Predictions of a model fitted to DFT for materials that may not exist

When Al7SnGeW7O32 (P1) is calculated with ML-hybrid DFT (HSE06), the predicted energy gap is 1.55 eV.